Surrogate-model predictions

ML-estimated r2SCAN+rVV10 run on film of monoclinic MoO2 (100) on tetragonal TiAl (101) finished: W_sep = 3.2 J/m^2
ML-estimated r2SCAN+rVV10 run on Pm-3m TiRe(110) on P6322 Ni3N(10-11) finished: W_sep = 4.8 J/m^2
ML-estimated r2SCAN+rVV10 run on film of cubic HfRu (110) on orthorhombic ZrSi2 (010) finished: W_sep = 4.5 J/m^2
ML-estimated r2SCAN+rVV10 run on film of cubic YNi2 (111) on cubic ThN (100) finished: W_sep = 2.3 J/m^2
ML-estimated r2SCAN+rVV10 run on Fm-3m HfN(100) on Fm-3m YH2(111) finished: W_sep = 1.7 J/m^2
ML-estimated r2SCAN+rVV10 run on film of TiSi2 (010) [Cmcm] on tetragonal InBi (001) finished: W_sep = 1.2 J/m^2
ML-estimated r2SCAN+rVV10 run on film of orthorhombic NiFe2O4 (100) [spinel (110)] on monoclinic TiS3 (001) finished: W_sep = 0.4 J/m^2
ML-estimated r2SCAN+rVV10 run on Fm-3m Pt(111) on I4/mmm Li2CN2(101) (remark: this method failed a lab check: work of separation) finished: W_sep = 1 J/m^2
ML-estimated r2SCAN+rVV10 run on film of cubic TmAu (111) on orthorhombic P (010) (remark: this method failed a lab check: work of separation) finished: W_sep = 2 J/m^2
ML-estimated r2SCAN+rVV10 run on film of orthorhombic Ir3Si4 (100) on tetragonal Sr3Ti2O7 (001) (remark: this method failed a lab check: work of separation) finished: W_sep = 1.2 J/m^2
ML-estimated r2SCAN+rVV10 run on P213 CoSi(100) on Pm-3m HfIr3(100) finished: W_sep = 4.7 J/m^2
ML-estimated r2SCAN+rVV10 run on Pm-3m PrCd(111) on I4/mcm Hf2Ge(112) finished: W_sep = 2.9 J/m^2
ML-estimated r2SCAN+rVV10 run on film of hexagonal TaSi2 (0001) on cubic Ag (111) finished: W_sep = 2.5 J/m^2
ML-estimated r2SCAN+rVV10 run on film of tetragonal Pd4Se (100) on tetragonal NbAs (001) finished: W_sep = 4.4 J/m^2
ML-estimated r2SCAN+rVV10 run on film of SiO2 (001) [P4_12_12] on cubic LiZnN (100) finished: W_sep = 3.2 J/m^2
ML-estimated r2SCAN+rVV10 run on film of cubic Cs2PtCl6 (100) on rhombohedral KBiS2 (11-20) finished: W_sep = 0.3 J/m^2